monoclinic ClO2 (P21/c, No. 14); ML-r2SCAN+rVV10; hole effective mass m_h* 3.2 m₀
triclinic Fe(SiO3)(SeO4) (P-1, No. 2); ML-r2SCAN+U+rVV10; hole effective mass m_h* 12 m₀
orthorhombic CuInSnSe4 (Imma, No. 74); ML-r2SCAN+rVV10; hole effective mass m_h* 0.8 m₀
monoclinic Cs15Zn3GaBi6At3 (C2/c, No. 15); ML-r2SCAN+rVV10; hole effective mass m_h* 4 m₀
monoclinic Na2CeMnO4 (P2/m, No. 10); ML-r2SCAN+U; hole effective mass m_h* 5 m₀
triclinic CaYSc2I6Br3 (P-1, No. 2); ML-r2SCAN+rVV10; hole effective mass m_h* 4 m₀
CaY3SbCN2O3 (P21/c); ML-r2SCAN; hole effective mass m_h* 1.2 m₀
monoclinic Mg6TiO8 (P21/c, No. 14); ML-r2SCAN; hole effective mass m_h* 4 m₀
cubic Sr2BiSbO6 (Fm-3m, No. 225); ML-r2SCAN; hole effective mass m_h* 0.7 m₀
monoclinic Na2Zn(NO3)4 (P21/c, No. 14); ML-r2SCAN; hole effective mass m_h* 11 m₀
triclinic HfTiCuO5 (P-1, No. 2); ML-r2SCAN; hole effective mass m_h* 8 m₀
Ba2PuTe3N (P4122); ML-r2SCAN; hole effective mass m_h* 1.9 m₀
orthorhombic PC3NH5Cl (Cmm2, No. 35); ML-r2SCAN+rVV10; hole effective mass m_h* 2.8 m₀
monoclinic LaGeO2N (C2/c, No. 15); ML-r2SCAN+rVV10; hole effective mass m_h* 2.5 m₀
K2CeI2BrCl3 (P3m1); ML-r2SCAN+rVV10; hole effective mass m_h* 2.8 m₀
trigonal NaSrCrBr6 (P-31c, No. 163); ML-r2SCAN+U+rVV10; hole effective mass m_h* 5 m₀
triclinic BaSrHf3O8 (P1, No. 1); ML-r2SCAN; hole effective mass m_h* 3.2 m₀
rhombohedral KTl2SbBr6 (R3, No. 146); ML-r2SCAN+rVV10; hole effective mass m_h* 3 m₀
trigonal Na6OS2 (P-3m1, No. 164); ML-r2SCAN; hole effective mass m_h* 4 m₀
triclinic Mn4BiAs3Se8I4 (P1, No. 1); ML-r2SCAN+rVV10; hole effective mass m_h* 2.7 m₀
monoclinic C12H15BrO3P (P21, No. 4); ML-r2SCAN+rVV10; hole effective mass m_h* 10 m₀
Rb6Ta2Po2Te3S3 (P42/nnm); ML-r2SCAN+rVV10; hole effective mass m_h* 1.5 m₀
SrDy2CoO5 (Immm); ML-r2SCAN+U; hole effective mass m_h* 4 m₀
monoclinic Sr2Hf3Al8Cd10S30 (C2/m, No. 12); ML-r2SCAN+rVV10; hole effective mass m_h* 2.5 m₀